MgSrTa₂O₇ [Immm, orthorhombic], Mg–Sr exchange defect, charge: 0; ML-r²SCAN; ΔE for site exchange of a nearby atom pair: 2.23 eV
fcc platinum, single tantalum impurity atom; ML-r²SCAN; dissolution energy from the elemental solute: -3.84 eV
amorphous Hf₃₆.₈Mg₅O₁₇.₅N₄₀.₇; ML-r2SCAN+rVV10 (remark: a learned potential made the glass); energy of formation from the elements: -2.26 eV/atom
Ag₂CaTiO₄ [I4̄m2, tetragonal]; ML-HSE; predicted bandgap: 1.88 eV